Estimates only: a machine-learned model predicted what each named method would give, and no value below is a calculation or measurement. Some random noise has been added.

[ML-predicted HSE06] The attachment energy (one extra neutral interstitial joining a neutral cluster, positive if bound) for the defect in Ge (Fd-3m) made by adding an interstitial Cr atom to the Mg3V complex is about 2.8 eV.
For the first-neighbour pair formed by the Ru-on-Si substitution and the Br-on-Ge substitution in SiGe (F-43m), the binding energy (neutral pair relative to its separate neutral parts, positive if bound) expected from ML-predicted HSE06 is about 1.9 eV.
What does ML-predicted HSE06 give for the incremental binding energy (separate cluster and interstitial minus the combined complex, all neutral) of a vacancy with two Te on neighbouring lattice sites in Si (Fd-3m) after capturing one Zn atom in an interstitial position? about 4.0 eV.
For reference, the ML-predicted HSE06 pairwise binding energy for the first-neighbour pair formed by the Mn_Ge substitutional defect and interstitial Au in germanium (remark: all defects neutral) is 1.62 eV.
In the case of Ti at an interstitial site bound to the In2V cluster in Ge, the interstitial trapping energy (energy before capture minus energy after, neutral charge states throughout) from ML-predicted HSE06 is about 2.3 eV.
Property: interstitial binding energy (relative to the existing neutral cluster and a distant neutral interstitial, positive if bound); system: an extra Ru atom between lattice sites bound to the vacancy-dopant cluster InV in Ge (Fd-3m); ML-predicted HSE06 value: about 2.4 eV.
Evaluating the neutral-pair binding energy for a pair of adjacent defects in SiGe, ordered as zinc blende (the real alloy is random) comprising the Nb-on-Ge substitution and one W atom in an interstitial position with ML-predicted HSE06 gives 1.3 eV.
